Estimated by a model fitted to DFT

Q: What does estimated HSE06 hybrid DFT give for C on O's site next to Na on Mg's site in MgO (space group Fm-3m)?
A: The Eb (positive means attraction) for C(O)^+6 + Na(Mg)^-1 ⇌ (C(O)-Na(Mg))^+5 is 3.12 eV.

Task: estimate the ML-predicted HSE06 hybrid DFT result for the calcium–vacancy pair moving on the carbon sublattice in 4H-SiC (q = +2).
Answer: migration barrier 5.22 eV

Task: estimate the ML-estimated HSE06 hybrid DFT result for N on O's site next to P on Ga's site in β-Ga2O3 (space group C2/m).
Answer: Eb (positive means attraction) for N(O)^0 + P(Ga)^+2 ⇌ (N(O)-P(Ga))^+2 0.16 eV

Q: What does ML-estimated HSE06 hybrid DFT give for a nearest-neighbor Te(O)–O(i) pair in monoclinic HfO2 (space group P2_1/c) (remark: shallow levels aren't counted)?
A: The (+2/0) defect level below the bottom of the conduction band is 3.25 eV.

Q: What does ML-HSE06 hybrid DFT give for a nearest-neighbor Cl(O)–Mo(Al) pair in sapphire (Al2O3)?
A: The Eb (positive means attraction) for Cl(O)^+1 + Mo(Al)^+3 ⇌ (Cl(O)-Mo(Al))^+4 is -1.08 eV.

Task: estimate the ML-estimated HSE06 hybrid DFT result for Ti on Ga's site next to interstitial Li in zinc-blende GaAs (space group F-43m).
Answer: Eb (positive means attraction) for Ti(Ga)^0 + Li(i)^+1 ⇌ (Ti(Ga)-Li(i))^+1 0.05 eV

Task: estimate the ML-HSE06 hybrid DFT result for a nearest-neighbor Na(B)–Si(B) pair in BN (space group F-43m).
Answer: Eb (positive means attraction) for Na(B)^-1 + Si(B)^+1 ⇌ (Na(B)-Si(B))^0 1.07 eV

Task: estimate the ML-HSE06 hybrid DFT result for a nearest-neighbor Ge(Zr)–Mo(Zr) pair in monoclinic ZrO2 (remark: shallow levels aren't counted).
Answer: (+1/0) defect level above the top of the valence band 3.36 eV

Task: estimate the ML-estimated HSE06 hybrid DFT result for a nearest-neighbor Be(In)–V(In) pair in bixbyite In2O3.
Answer: Eb (positive means attraction) for Fermi level at the host's own trapped hole's level 0.75 eV

Q: What does ML-predicted HSE06 hybrid DFT give for a nearest-neighbor Mo(Al)–Sn(Al) pair in wurtzite AlN (remark: shallow levels aren't counted)?
A: The (+4/+3) defect level above the top of the valence band is 0.33 eV.

Q: What does ML-HSE06 hybrid DFT give for the strontium–vacancy pair moving on the gallium sublattice in wurtzite GaN (q = -4)?
A: The migration barrier is 2.59 eV.

Q: What does ML-predicted HSE06 hybrid DFT give for a nearest-neighbor Fe(i)–Fe(i) pair in diamond cubic Si (space group Fd-3m)?
A: The Eb (positive means attraction) for Fe(i)^0 + Fe(i)^0 ⇌ (Fe(i)-Fe(i))^0 is 0.35 eV.

Q: What does estimated HSE06 hybrid DFT give for Ta on Zr's site next to interstitial Cr in HfZrO4 (space group Pc) (an ordered alloy) (remark: shallow levels aren't counted)?
A: The (−2/−3) defect level above the top of the valence band is 5.24 eV.

Task: estimate the ML-predicted HSE06 hybrid DFT result for Zr on Si's site next to interstitial Cr in alpha-quartz SiO2 (space group P3221).
Answer: Eb (positive means attraction) for Zr(Si)^0 + Cr(i)^+1 ⇌ (Zr(Si)-Cr(i))^+1 0.35 eV